# Learned estimates of DFT results for known or invented materials (not first-principles results)

With ML-r2SCAN, we obtain for the (01-18) facet of rhombohedral Zr2CTe (R-3m) a WF of 3.48 eV.